These calculated values have been blurred a little, so none is exact.

For a Σ19(331) grain boundary in Cu with S for its roomy atom, in a 2-fold cell, the segregation energy per defect at the approximate r2SCAN (VASP, on a learned potential's structure, cutoff ev: 450, mesh ang: 45) level of theory is about -1.08 eV.
The table lists the approximate r2SCAN lowest energy found relative to the nearest pair (charge +1, 4.52 Å apart) for the Bi(Si)-C(Si) complex in diamond cubic Si (Fd3̄m, cubic) as about 0.21 eV.
Note that the approximate HSE06 binding energy (positive if they attract) (between neutral defects) for the Bi(Si)-Se(Si) complex in diamond cubic Si is 1.27 eV.
Q: What is the approximate HSE06 transition level above valence band (+1/0) for Be(Ga) in beta-Ga₂O₃ (C2/m, monoclinic)? A: 0.65 eV.
For the La(Hf)-Sc(Hf) complex in HfO₂ (Pca2₁, orthorhombic), the binding energy (positive if they attract) (La_Hf(-1) + Sc_Hf(-1) → La_Hf–Sc_Hf(-2)) at the approximate HSE06 level of theory is about -0.41 eV.
Our approximate r2SCAN estimate of the migration barrier (in all three dimensions) for migration of the He interstitial in diamond-cubic Ge (Fd3̄m, cubic, neutral charge state) is 0.74 eV.
Our approximate dielectric-dependent hybrid + spin-orbit coupling estimate of the hole barrier from the first layer into the second for β-AlIn0.25Ga0.75O3/β-Al0.25Ga1.75O3 on β-Al0.25Ga1.75O3(010) (remark: this method failed a lab check: barrier for holes) is about -0.24 eV.
Evaluating the transition level above valence band (+4/+2) for the Cl(O)-N(O) complex in alpha-Al₂O₃ (R3̄c, rhombohedral) (remark: Cl_O–N_O(+4) may not be converged; the host may rearrange around Cl_O–N_O(+4)) with approximate r2SCAN gives 0.1 eV.
For vacancy-assisted diffusion of substitutional Ge on W sites in bcc W (Im3̄m, cubic), the activation energy of diffusion at the approximate r2SCAN level of theory is about 5.81 eV.
Approximate r2SCAN predicts the transition level above valence band (+2/+1) for the C(Si)-Oᵢ complex in low quartz (SiO₂) (remark: the host may rearrange around C_Si–O_i(+2)) to be about -0.43 eV.
The migration barrier (within the (0 0 1) plane) that approximate r2SCAN assigns to vacancy-assisted diffusion of substitutional O on N sites in wurtzite GaN (P6₃mc, hexagonal, 2+ charge state) (remark: The guest and the vacancy have formal charges of one sign, so they may repel, and be kept together only by the definition) is 3.95 eV.
With exchange and correlation described by approximate HSE06, the transition level above valence band (0/-1) for Hf on Si's site next to Sn on Si's site in α-quartz SiO2 (P3221) (remark: the host may rearrange around Hf_Si–Sn_Si(-1)) is about 6.79 eV.
